Calculated results with some random noise added

We ran approximate HSE06 hybrid DFT on Ga_In–Va_In in c-In2O3 and found that its binding energy (positive if they attract) (Ga_In(0) + v_In(-3) → Ga_In–v_In(-3)) is 0.04 eV.
When Zn_Ga–Zn_Ga in zinc-blende GaAs (No. 216) is calculated with approximate HSE06 hybrid DFT, the binding energy (positive if they attract) (between neutral defects) is 0.31 eV.
When N_Se–Va_Se in cubic ZnSe is calculated with approximate HSE06 hybrid DFT, the binding energy (positive if they attract) (N_Se(-1) + v_Se(0) → N_Se–v_Se(-1)) is 0.31 eV.
When P_Si–Va_Si in zinc-blende SiGe (compositionally ordered alloy) is calculated with approximate HSE06 hybrid DFT (remark: P_Si–v_Si(-1) can rearrange into a lower defect; P_Si–v_Si can rearrange into a lower defect; P_Si(+1) can rearrange into a lower defect), the binding energy (positive if they attract) (P_Si(+1) + v_Si(-2) → P_Si–v_Si(-1)) is 0.82 eV.